Al3NiO6 (space group P1, No. 1), temperature: 300 | ML-r2SCAN meta-GGA | average lattice thermal conductivity κL at 300 K without isotope scattering (Boltzmann transport equation, r2SCAN): 19 W/m-K